Approximate values: calculated results with some random noise added.

Approximate r2SCAN meta-GGA | the F-Mg pair (F$_\text{O}$–Mg$_\text{Zr}$) in m-ZrO$_{2}$ | relative energy of the most stable configuration found at 4.81 Å separation (q = -1, closest pair set to zero) | 0.36 eV
The approximate r2SCAN meta-GGA data give the relative energy of the most stable configuration found at 4.52 Å separation (q = +1, closest pair set to zero) for the Ga-Te pair (Ga$_\text{Si}$–Te$_\text{Si}$) in c-Si as 0.68 eV.
The approximate r2SCAN meta-GGA relative energy of the most stable configuration found at 4.68 Å separation (q = +4, closest pair set to zero) for an oxygen divacancy (V$_\text{O}$–V$_\text{O}$) in tetragonal SrTiO$_{3}$ (remark: sensitive to the host's soft mode; the perfect host can distort, which the reference lacks; v_O–v_O(+4) may not be converged) is about 0.11 eV.
Q: What is the approximate r2SCAN meta-GGA relative energy of the most stable configuration found at 5.15 Å separation (q = -1, closest pair set to zero) for N on O's site next to Y on La's site in hexagonal La2O3 (P-3m1)? A: 0.12 eV.
Next is the Be-P pair (Be$_\text{In}$–P$_\text{In}$) in cubic InP (F$\bar{4}$3m), where approximate r2SCAN meta-GGA puts the relative energy of the most stable configuration found at 5.91 Å separation (q = +1, closest pair set to zero) at about 0.01 eV.
We report the approximate r2SCAN meta-GGA relative energy of the most stable configuration found at 5.67 Å separation (q = -2, closest pair set to zero) for the Be-Mg pair (Be$_\text{Ga}$–Mg$_\text{Ga}$) in zinc-blende GaAs (F$\bar{4}$3m) as 0.05 eV.
The relative energy of the most stable configuration found at 4.02 Å separation (q = 0, closest pair set to zero) that approximate r2SCAN meta-GGA assigns to the F-La pair (F$_\text{O}$–La$_\text{Hf}$) in HfO$_{2}$ (Pca2$_{1}$) is about 0.10 eV.
For the Zr-Zr pair (Zr$_\text{In}$–Zr$_\text{In}$) in cubic In$_{2}$O$_{3}$, the relative energy of the most stable configuration found at 5.13 Å separation (q = +2, closest pair set to zero) expected from approximate r2SCAN meta-GGA is 0.07 eV.
Going by approximate r2SCAN meta-GGA, the relative energy of the most stable configuration found at 3.89 Å separation (q = +1, closest pair set to zero) for Ge on Si's site next to P on Si's site in beta-Si3N4 (P63/m) should be 0.14 eV.
For the Cl-P pair (Cl$_\text{Se}$–P$_\text{Se}$) in 2H-WSe$_{2}$, approximate r2SCAN meta-GGA gives the relative energy of the most stable configuration found at 4.68 Å separation (q = 0, closest pair set to zero) as about 0.12 eV.
